Estimated by a model fitted to DFT

| compound | space group | system | theory | remark | result |
|---|---|---|---|---|---|
| wurtzite aluminum nitride | - | Sc substituting for Al adjacent to Br substituting for N (Sc<sub>Al</sub>–Br<sub>N</sub>) | ML-DFT-HSE06 | - | binding energy of the complex (Br<sub>N</sub>[0] + Sc<sub>Al</sub>[0] → (Br<sub>N</sub>–Sc<sub>Al</sub>)[0], energy released on pairing) 0.44 eV |
| W | Im-3m | Se migration by the vacancy mechanism, bcc, on W's site, paired with a vacancy of W | ML-estimated DFT-r2SCAN | - | migration barrier 2.18 eV |
| InGaZnO4 | P2/m | As on O's site next to Re on Zn's site, an ordered alloy | estimated DFT-HSE06 | shallow levels aren't counted | transition level ε(4+/3+) measured from the VBM 0.76 eV |
| diamond-cubic Ge | Fd-3m | Be on Ge's site next to In on Ge's site | surrogate DFT-HSE06 | - | binding energy of the complex (Be<sub>Ge</sub>[2-] + In<sub>Ge</sub>[-] + h⁺ → (Be<sub>Ge</sub>–In<sub>Ge</sub>)[2-], energy released on pairing) -0.21 eV |